Surrogate-model predictions

formula; theory; remark; work of separation [J/m²]
Pca21 ZrO2(100) on R-3m Bi2Te2S(0001); estimated r2SCAN+rVV10; -; 0.41
TiO2(100) [P4_2/mnm] on a trigonal HfSe2(0001) substrate; estimated r2SCAN+rVV10; -; 0.2
rhombohedral LaCuO3(11-20) on an orthorhombic V6Si5(011) substrate; estimated r2SCAN+rVV10; -; 3.64
I222 Ag2BaSnSe4(001) on C2/c YNbO4(010); estimated r2SCAN+rVV10; -; 0.5
tetragonal TaAs(101) on a cubic MgSe2(100) substrate; estimated r2SCAN+rVV10; this method failed a lab check: work of separation; 1.78
tetragonal CuInS2(110) on a cubic LuNiSb(110) substrate; estimated r2SCAN+rVV10; -; 1.66
cubic Mo3Ge(110) on a hexagonal BaAgSb(10-10) substrate; estimated r2SCAN+rVV10; this method failed a lab check: work of separation; 1.81
Pm-3m Pd3Sn(111) on P63/mmc WS2(0001); estimated r2SCAN+rVV10; this method failed a lab check: work of separation; 0.71
cubic LaS(100) on an orthorhombic Cr3C2(100) substrate; estimated r2SCAN+rVV10; -; 2.25
AlB2-type YSi2(11-20) on a hexagonal Ni3N(0001) substrate; estimated r2SCAN+rVV10; -; 3.59
cubic ZrRh3(111) on a fcc Pd(110) substrate; estimated r2SCAN+rVV10; -; 3.87
fcc Rh(111) on a fcc Pt(111) substrate; estimated r2SCAN+rVV10; -; 4.29